Surrogate-model predictions for possibly hypothetical materials (not first-principles results)

Calculations on FePC2 in I-42d with ML-r²SCAN yield a vibrational free energy (600 K) of 19 meV/atom.